ML estimates for possibly hypothetical materials (not calculations):

amorphous Hf41Zr36Ti19La4 oxide was studied in ML-r²SCAN+rVV10 (remark: a learned potential made the glass), where its Young's modulus equals 136 GPa. MgCdTeS [Pna2_1, No. 33] (temperature: 300) was studied in ML-r2SCAN, where its mean lattice thermal conductivity with one isotope of each element at 300 K by the Boltzmann equation in r2SCAN equals 4.6 W/(m K).